Estimated by a model fitted to DFT

rhombohedral Ni3C(10-14)/orthorhombic Pd2B(110) interface | ML-r²SCAN+rVV10 | ideal work of separation (W_sep): 3.62 J/m2
film of RuAl(110) on PbWO4(001) | ML-r²SCAN+rVV10 (remark: this method failed a lab check: a work of adhesion's change between two substrates) | separation work: 1.13 J/m2
face-centered cubic Au(111)/orthorhombic Ag3AsS4(010) interface | ML-r²SCAN+rVV10 (remark: this method failed a lab check: work of separation) | ideal work of separation (W_sep): 0.9 J/m2
film of Ag(001) on N-ended Ti3AlN(111) | ML-r²SCAN+rVV10 (remark: this method has passed no lab check, and failed one on pairs that react) | separation work: 1.91 J/m2
orthorhombic TiGe2(111)/body-centered cubic Mo(110) interface | ML-r²SCAN+rVV10 | ideal work of separation (W_sep): 3.55 J/m2
orthorhombic BaAg2(011)/hexagonal Tb(10-10) interface | ML-r²SCAN+rVV10 | ideal work of separation (W_sep): 1.35 J/m2
cubic ZnS(110)/tetragonal BaHfN2(001) interface | ML-r²SCAN+rVV10 | ideal work of separation (W_sep): 0.61 J/m2
P6/mmm ZrB2(0001) on P6/mmm NdGa2(0001) | ML-r²SCAN+rVV10 | ideal work of separation (W_sep): 4 J/m2
C49 ZrSi2(010)/palmierite-type Sr3V2O8(01-12) interface | ML-r²SCAN+rVV10 (remark: this method failed a lab check: work of separation) | ideal work of separation (W_sep): 1.35 J/m2
hexagonal Tc(10-11)/trigonal Ti3O(0001) interface | ML-r²SCAN+rVV10 | ideal work of separation (W_sep): 5.8 J/m2
P6/mmm ThIr5(0001) on P6/mmm YCu5(11-21) | ML-r²SCAN+rVV10 | ideal work of separation (W_sep): 4.46 J/m2
β-Co(110)/cubic PbS(111) interface | ML-r²SCAN+rVV10 (remark: this method failed a lab check: work of separation) | ideal work of separation (W_sep): 2.03 J/m2
hexagonal LaGa2(10-12)/cubic ScAl3(100) interface | ML-r²SCAN+rVV10 | ideal work of separation (W_sep): 1.91 J/m2
film of Ba(110) on TaN-ended Ta2N(11−21) | ML-r²SCAN+rVV10 (remark: this method has passed no lab check, and failed one on pairs that react) | separation work: 1.7 J/m2
C49 HfGe2(010)/trigonal TiTe2(0001) interface | ML-r²SCAN+rVV10 | ideal work of separation (W_sep): 1.13 J/m2
cubic LaPt2(111)/orthorhombic Fe3Al2Si4(010) interface | ML-r²SCAN+rVV10 | ideal work of separation (W_sep): 3.08 J/m2
P42/mnm GeO2(100) on R-3m BaTiF6(11-20) | ML-r²SCAN+rVV10 | ideal work of separation (W_sep): 0.26 J/m2
cubic Mo3Si(111)/cubic HfO2(111) interface | ML-r²SCAN+rVV10 (remark: this method failed a lab check: work of separation) | ideal work of separation (W_sep): 1.87 J/m2
tetragonal Zr3Te(101)/zircon-type NbBO4(100) interface | ML-r²SCAN+rVV10 (remark: this method failed a lab check: work of separation) | ideal work of separation (W_sep): 2.01 J/m2
tetragonal Sr2ZnN2(110)/orthorhombic MgGeN2(120) interface | ML-r²SCAN+rVV10 | ideal work of separation (W_sep): 1.35 J/m2
Fm-3m Rh(100) on Cmcm Pd3S(111) | ML-r²SCAN+rVV10 | ideal work of separation (W_sep): 3.63 J/m2
fcc Cu(110)/tetragonal MgF2(110) interface | ML-r²SCAN+rVV10 (remark: this method failed a lab check: work of separation) | ideal work of separation (W_sep): 0.63 J/m2
orthorhombic GdAlO3(001)/monoclinic HfSe3(001) interface | ML-r²SCAN+rVV10 | ideal work of separation (W_sep): 0.59 J/m2
trigonal Ag2F(10-10)/cubic PrH2(110) interface | ML-r²SCAN+rVV10 | ideal work of separation (W_sep): 2.49 J/m2
tetragonal CoSn2(101)/orthorhombic AgCuS(100) interface | ML-r²SCAN+rVV10 (remark: this method failed a lab check: work of separation) | ideal work of separation (W_sep): 1 J/m2
P212121 GeF2(101) on Cmc21 Al4CO4(110) | ML-r²SCAN+rVV10 | ideal work of separation (W_sep): 1.17 J/m2
cubic YPd3(100)/ε-Ni3N(0001) interface | ML-r²SCAN+rVV10 | ideal work of separation (W_sep): 3.62 J/m2
tetragonal AgYTe2(001)/tetragonal Ba2OTe(001) interface | ML-r²SCAN+rVV10 | ideal work of separation (W_sep): 0.5 J/m2
tetragonal Ni3P(100)/Cu3Au-type VIr3(100) interface | ML-r²SCAN+rVV10 | ideal work of separation (W_sep): 4.71 J/m2
cubic C(100)/tetragonal CuGaS2(110) interface | ML-r²SCAN+rVV10 | ideal work of separation (W_sep): 3.21 J/m2
hexagonal Ru(0001)/body-centered cubic K(110) interface | ML-r²SCAN+rVV10 | ideal work of separation (W_sep): 1.21 J/m2
hexagonal MnTe(0001)/tetragonal Ga2Te5(100) interface | ML-r²SCAN+rVV10 | ideal work of separation (W_sep): 0.52 J/m2